Predictions of a model fitted to DFT for real and hypothetical materials (not simulated directly)

At the ML-r2SCAN+U level, a neutral O vacancy in ScBi11W4Te4O42 in P1 shows a change in net magnetic moment per vacancy of 0.001 μ_B. At the ML-r2SCAN level, ordered ScMnSe0.25S1.75 in I4mm, No. 107 shows an abs(P(EF)) of 0.3 %. According to ML-r2SCAN, the Ta-Pt-Cu-Zn compound TaPt12CuZn2 in I4/mmm, No. 139 has a maximum local magnetic moment of 0.197 μ_B. According to ML-r2SCAN+rVV10, Sn6SeTe3S2 in C2/m has a resistivity–mean free path product (ρλ) of 481 ×10⁻¹⁶ Ω m². According to ML-r2SCAN, OsSiSe in P21/c (at 300 K) has a median group velocity of heat-carrying phonons of 3.00 km/s. At the ML-r2SCAN level, Yb2O2S in P-3m1, No. 164 shows a Debye temperature from the mean lattice vibrational frequency of 507 K. According to ML-r2SCAN, ordered Sr0.5Ba0.5Ir in Amm2, No. 38 has an interband contribution to ε2 at 5 eV of 6.07. At the ML-r2SCAN level, the Sr-Ni-Pd-Sn compound SrNiPdSn5 in Imm2, No. 44 shows a Young's modulus of elasticity of 62 GPa. At the ML-r2SCAN level, Ba6La2Sb16Ir3Rh4W in Fm-3m shows a C11 of 122 GPa. According to ML-r2SCAN, the Y-Pt-Ga-Sn compound Y2Pt3Ga4Sn in P-4m2, No. 115 has a minimum principal-axis bare plasma energy ħω_p,min of 3.37 eV. According to ML-r2SCAN, Y2NiCo3Ge4 in P4222 has a reflectance (λ = 633 nm) of 45.9 %. At the ML-r2SCAN+U shifted to the HSE06 gap level, Mg2Mn(VO4)2 in P21/c shows a direct absorption onset at α = 1 μm⁻¹ of 3.35 eV.